Machine-learning estimates, not calculations

At the ML-r2SCAN+rVV10 level, the cubic Laves phase PrPt$_2$ (100)/β-NaN$_3$ (01-12) interface (remark: this method failed a lab check: work of separation) shows a work of separation of 0.96 J/m².